Surrogate-model predictions

1. m-ZrO2, (V_Zr–Fe_Zr) defect complex: surrogate HSE06 binding energy (positive if they attract) (between neutral defects) 0.51 eV
2. ferroelectric orthorhombic HfO2, (Li_i–C_O) defect complex: ML-estimated HSE06 binding energy (positive if they attract) (Fermi level at the conduction band's bottom) 0.2 eV
3. cubic Y2O3 (Ia-3), (F_i–Cl_i) defect complex: ML-HSE06 binding energy (positive if they attract) (Fermi level at the conduction band's bottom) 0.1 eV
4. wurtzite GaN, (Be_i–Sn_Ga) defect complex: estimated HSE06 binding energy (positive if they attract) (Sn_Ga(+1) + Be_i(+2) → Sn_Ga–Be_i(+3)) -1.06 eV
5. alpha-quartz GeO2, (F_O–Ca_Ge) defect complex: ML-predicted HSE06 binding energy (positive if they attract) (Ca_Ge(+1) + F_O(+1) → Ca_Ge–F_O(+2)) 1.26 eV
6. bixbyite In2O3 (Ia-3), K on In's site next to Mo on In's site: surrogate HSE06 binding energy (positive if they attract) (K_In(-2) + Mo_In(+2) → K_In–Mo_In(0)) 1.72 eV
7. anatase TiO$_{2}$ (I4$_{1}$/amd, no. 141), complex formed by an yttrium dopant on a titanium site and a potassium dopant on a titanium site: surrogate HSE06 binding energy (positive if they attract) (K_Ti(+1) + Y_Ti(-1) → K_Ti–Y_Ti(0)) 0.29 eV
8. quartz (SiO2) (P3221), (Na_Si–Hf_Si) defect complex: ML-HSE06 binding energy (positive if they attract) (Hf_Si(0) + Na_Si(-2) → Hf_Si–Na_Si(-2)) 0.61 eV
9. 3C-SiC, (S_C–La_C) defect complex: surrogate HSE06 binding energy (positive if they attract) (La_C(+2) + S_C(+2) → La_C–S_C(+4)) -1.03 eV
10. wurtzite ZnO (P63mc), S on O's site next to Ta on Zn's site: ML-HSE06 binding energy (positive if they attract) (S_O(0) + Ta_Zn(+3) → S_O–Ta_Zn(+3)) -0.15 eV
11. Si2N2O (Cmc21), Cl on O's site next to O on N's site: ML-predicted HSE06 binding energy (positive if they attract) (between neutral defects) 2.43 eV
12. HfSiO4 (I41/amd), Ga on Si's site next to Mo on Hf's site: ML-HSE06 binding energy (positive if they attract) (Fermi level at the conduction band's bottom) -1.03 eV
13. cubic Sc2O3, (H_i–Br_O) defect complex: ML-HSE06 binding energy (positive if they attract) (between neutral defects) 3.59 eV
14. beta-Si3N4 (P63/m), (H_i–Fe_Si) defect complex: ML-HSE06 binding energy (positive if they attract) (Fermi level at the conduction band's bottom) -0.56 eV
15. diamond-cubic Ge (Fd-3m), (Li_i–Sb_Ge) defect complex: ML-estimated HSE06 binding energy (positive if they attract) (Sb_Ge(+1) + Li_i(+1) → Sb_Ge–Li_i(+2)) -0.3 eV
16. cubic BAs (F-43m), (Ti_B–Cl_As) defect complex: ML-predicted HSE06 binding energy (positive if they attract) (Fermi level at the conduction band's bottom) 1.28 eV
17. diamond cubic Si (Fd-3m), (Fe_i–S_Si) defect complex: estimated HSE06 binding energy (positive if they attract) (S_Si(0) + Fe_i(0) → S_Si–Fe_i(0)) 0.96 eV
18. zinc-blende GaAs (F-43m), Cl on As's site next to interstitial C: ML-estimated HSE06 binding energy (positive if they attract) (Cl_As(+2) + C_i(0) → Cl_As–C_i(+2)) 0.75 eV
19. theta-Al2O3, (Ge_Al–C_O) defect complex: estimated HSE06 binding energy (positive if they attract) (Fermi level at the conduction band's bottom) -0.04 eV
20. rhombohedral LaAlO3 (R-3c), Si on La's site next to Sn on Al's site: estimated HSE06 binding energy (positive if they attract) (Fermi level at the valence band's top) -0.01 eV
21. rutile SnO2 (P42/mnm), (Cl_i–Zn_Sn) defect complex: estimated HSE06 binding energy (positive if they attract) (Fermi level at mid-gap) 1.67 eV
22. C (Fd-3m), Zn on C's site next to interstitial C: ML-estimated HSE06 binding energy (positive if they attract) (between neutral defects) 4.73 eV
23. h-BN (P63/mmc), Si on B's site next to Ti on B's site: ML-estimated HSE06 binding energy (positive if they attract) (between neutral defects) 1 eV
24. hexagonal La2O3 (P-3m1), O on La's site next to interstitial Ni: ML-estimated HSE06 binding energy (positive if they attract) (O_La(+2) + Ni_i(+2) → O_La–Ni_i(+4)) 0.53 eV